| compound | symmetry | case | theory | remark | result |
|---|---|---|---|---|---|
| hexagonal CaAgPb | P6<sub>3</sub>/mmc | (11-24) face | ML-r²SCAN+rVV10 | - | surface energy σ 0.79 J/m² |
| a-HfO<sub>2</sub> with a largely disordered Al<sub>3</sub>Zr metal gate, with 2 interfacial O atoms per nm² | - | - | ML-DFT (r2SCAN) | a learned potential made the glass | W<sub>sep</sub> (unrelaxed) 2.69 J/m² |
| rhombohedral KDyS<sub>2</sub> | R-3m | point defect Va<sub>K</sub> | ML-r²SCAN+rVV10 with HSE06 band edges | further charges may be stable; 4f levels left out | E(+/0) - E<sub>VBM</sub> 0.24 eV |
| rhombohedral Ba<sub>2</sub>ThHf<sub>6</sub>O<sub>16</sub> | R-3 | - | ML-DFT (r2SCAN) | without LO-TO splitting | highest phonon wavenumber at q = 0 (without LO–TO splitting) 754 cm⁻¹ |
| melt-quenched amorphous Si–Mg–O–N (27.1 at.% Si, 11.6 at.% Mg, 52.1 at.% O and 9.2 at.% N) | - | - | ML-r²SCAN with HSE06's shift | a learned potential made the glass; this method failed a lab check | predicted Tauc optical gap 5.77 eV |
| amorphous La0.9Hf0.1O1.13N0.28 on monolayer WSe2 | - | - | ML-r²SCAN with hybrid band edges | a learned potential made the glass; this method failed a lab check | electron tunneling barrier 2.44 eV |
| BaCu2GeSe4 | P3121 | N on Se's site | ML-DD-RSH-CAM | further charges may be stable | E(0/−) - E<sub>VBM</sub> 0.93 eV |
| Rh(111) on Y2SiO5(001) (X2 oxyorthosilicate structure) | - | - | ML-r²SCAN+rVV10 with HSE06 band edges | - | φ<sub>Bn</sub> 3.71 eV |